Estimated by a model fitted to DFT

estimated r2SCAN+rVV10 predicts that VRh3(100)/ScRh3(100) has an interfacial work of separation of 6.56 J m⁻².
estimated r2SCAN+rVV10 predicts that Pd7Se4(010)/HfH2(101) has an interfacial work of separation of 2.56 J m⁻².
estimated r2SCAN+rVV10 predicts that Os(0001)/TbN(100) (remark: this method failed a lab check: work of separation) has an interfacial work of separation of 2.55 J m⁻².
estimated r2SCAN+rVV10 predicts that tetragonal MoO2(100)/Mn2Au(103) has an interfacial work of separation of 1.8 J m⁻².